| crystal | space group | theory | remark | top zone-centre optical mode [1/cm] |
|---|---|---|---|---|
| PdCr2Te6 | P-31m | ML-r2SCAN meta-GGA | without LO-TO splitting | 223 |